Machine-learning estimates, not calculations

compound & symmetry & case & method & remark & result \\
\hline
ceria (cerium dioxide) & Fm-3m, cubic & potassium-oxygen pair (K(Ce)–O(i)) & ML-estimated HSE06 & shallow levels aren't counted & transition level above valence band (-3/-5) 2.86 eV \\
argutite (germania) & - & carbon-nickel pair (C(O)–Ni(Ge)) & ML-HSE06 & - & binding energy (positive if they attract) (between neutral defects) 3.65 eV \\